Neural-network predictions for possibly hypothetical materials:

At the ML-r2SCAN meta-GGA level, tetragonal VCo2Al3 (space group P4/mmm, tetragonal) shows a modulus of elasticity in shear of 110 GPa.

At the ML-r2SCAN+rVV10 with HSE06 band edges level, the SrGd2O4(001) [Pnma]/CaB2O4(001) [Pbcn] heterointerface (remark: 4f levels left out) shows a valence band step from the substrate to the film of 1.14 eV.

According to ML-r2SCAN+rVV10, monoclinic SrBi2S4 (space group Cc, monoclinic) has an E_form of -1.01 eV/atom.

According to ML-r2SCAN+rVV10, triclinic Rb4ScSbCl12 (space group P1, triclinic) has a hole mass of 5.4 m_0.

At the ML-r2SCAN+rVV10 level, Cs3K8HBr12 (space group I4/mcm) shows an effective mass of electrons of 0.45 m_0.

At the ML model of a learned potential level, amorphous Sb21Ga12S59Ge8 shows a ρ_mass of 3.71 g cm⁻³.

At the ML-r2SCAN with HSE06's shift level, amorphous Ag61Ta18S21 (remark: a learned potential made the glass; this method failed a lab check) shows an estimated Tauc optical gap of 1.89 eV.

At the ML-r2SCAN+U level, monoclinic SnAc3Hf2O9 (space group C2, monoclinic) shows a hole mass of 2.06 m_0.

At the ML-r2SCAN meta-GGA level, a dilute Ag impurity in A15 wolfram shows a heat of solution with respect to the pure elemental solute of 2.36 eV.

At the ML-r2SCAN+rVV10 level, a-Ge40Se34Si17S9 (remark: a learned potential made the glass) shows an energy of formation ΔEf of -0.13 eV/atom.

At the ML-r2SCAN+rVV10 level, SrO(001) covered by Os(0001) (remark: this method failed a lab check) shows an ideal work of separation (W_sep) of 0.96 J/m^2.

At the ML-r2SCAN meta-GGA level, Ag2GaInTe4 (space group I-4) (temperature: 300) shows a Tr(κL)/3 of the isotopically pure material at 300 K (BTE, r2SCAN functional) of 1.70 W/(m·K).

According to ML-r2SCAN+rVV10, amorphous Si15Se69S16 (remark: a learned potential made the glass) has a mass density ρm of 3.48 g cm⁻³.

At the ML-r2SCAN meta-GGA level, the Al2O3/AuLu interface, with 7 O/nm² at the interface (remark: a learned potential made the glass) shows a work of adhesion Wad for rigid separation of 3.70 J/m^2.

According to ML-r2SCAN+rVV10, Cs12Mn2Si3Te20 (space group P21/c) has a hole mass of 5.0 m_0.

At the ML-r2SCAN+U level, rhombohedral Ga2CrInO6 (space group R3, rhombohedral) shows a B0 of 210 GPa.